Estimates, from a fitted model

Columns: ML-estimated volume per atom V₀ [Å³]; ML-estimated thermal conductivity [W/(m K)]; ML-estimated bulk modulus B [GPa]; ML-estimated formation energy [eV/atom]
Ce2Ge0.2S5Si0.8 is 23 1.3 66 -1.9
BaZnGaBr7 (#14) is 32 0.47 17 -1.5
Rb5Li2NdF10 is 17.5 0.78 33 -3.3
RbLi2B6BrO10 is 11.8 2.3 57 -2.6
KNd2AgS4 is 25 1.4 53 -1.8
SmSr4B3O10 is 13.8 1.4 80 -3.2
Rb0.95Tl0.05CuPdF5 is 15.4 1.6 34 -2.0
K2Na2ZnHgTe4 is 32 0.48 21 -0.8
PHO2 is 12.7 4.0 14 -1.6
CaZrO1.3Se1.7 is 19.5 2.5 80 -2.6
Na2Sc3P3O12 is 11.7 4.0 90 -3.2
Mn2GeH4O6 is 9.6 2.5 77 -1.6
RbSeH2F is 20 1.1 13 -1.3
Cs2Cu2Sc2S5 is 23 1.2 45 -1.6
BaLuZn4O7 is 13.5 3.8 120 -2.4
In2Ti2Ni2O9 is 11.2 3.9 170 -2.3